All values below are estimates from a machine-learned model of what the named method would give, not calculations or measurements. Some random noise has been added.

With exchange and correlation described by ML-hybrid DFT (HSE06), the binding energy (positive if they attract) (between neutral defects) for Nb on Si's site next to P on Ge's site in zinc-blende SiGe (F-43m, an ordered alloy) is 1.0 eV.
With ML-hybrid DFT (HSE06), the interstitial-to-cluster binding energy for the vacancy-centred Be4V cluster in diamond-cubic Ge (Fd-3m) with an extra O atom between lattice sites attached (remark: all defects neutral) is 4.0 eV.
In the ML-hybrid DFT (HSE06) description of Mo on Si's site next to Sc on Si's site in diamond cubic Si (Fd-3m), the binding energy Eb for neutral pair from neutral constituents (positive means attraction) is 2.5 eV.
Checked the ML-hybrid DFT (HSE06) binding energy (neutral defects, positive if bound) for F on Se's site next to interstitial Zn in zinc-blende ZnSe (F-43m) and got 1.5 eV.
Question: For a single Au interstitial at an interface site in the CuSe2/Si(001) stack (remark: an idealized interface), what is the energy of segregation (dopant at the optimal interface site minus dopant in the semiconductor) in ML-DFT (r2SCAN)? Answer: about -2.2 eV.
Entry for interstitial Pt at the Si(001) face beneath a layer of Cr3Ga (remark: an idealized interface): ML-DFT (r2SCAN) interfacial segregation energy (energy at the preferred interface site, taking the semiconductor interior as zero) = -2.9 eV.
With ML-DFT (r2SCAN), the bulk-to-interface segregation energy for the TiOs/Si(111) interface with one vanadium atom in an interstitial position (remark: an idealized interface) is about -1.8 eV.
The short answer is that the ML-DFT (r2SCAN) energy of segregation (dopant at the optimal interface site minus dopant in the semiconductor) for a substitutional Be atom where Ca5Si3 meets Ge(111) (remark: an idealized interface) is -0.18 eV.
